Estimated by a model fitted to DFT

Pbam Y4C5(100) on P63/mmc Ho(0001) by ML-estimated r2SCAN+rVV10 => interfacial work of separation 2.22 J/m^2
Fm-3m Au(111) on P63/mcm Y5Si3(0001) by ML-estimated r2SCAN+rVV10 => interfacial work of separation 3.19 J/m^2
film of P-6m2 ZrTe(10-11) on I-42d CuGaS2(110) by ML-estimated r2SCAN+rVV10 (remark: this method failed a lab check: work of separation) => interfacial work of separation 1.98 J/m^2
film of Pm-3m Cu3Au(100) on P-42_1m AgYTe2(001) by ML-estimated r2SCAN+rVV10 (remark: this method failed a lab check: work of separation) => interfacial work of separation 1.37 J/m^2
film of Fm-3m Ir2P(111) on P2_12_12 Pd7Se4(110) by ML-estimated r2SCAN+rVV10 => interfacial work of separation 2.77 J/m^2
film of Pm-3m HoTl(111) on Pm-3m YAg(111) by ML-estimated r2SCAN+rVV10 => interfacial work of separation 2.62 J/m^2
film of P4/mbm Ta3B2(100) on P-3m1 BaMg2As2(10-11) by ML-estimated r2SCAN+rVV10 (remark: this method failed a lab check: work of separation) => interfacial work of separation 1.51 J/m^2
film of Cmcm CrB(010) on I4/mcm Zr2Ni(101) by ML-estimated r2SCAN+rVV10 => interfacial work of separation 4.06 J/m^2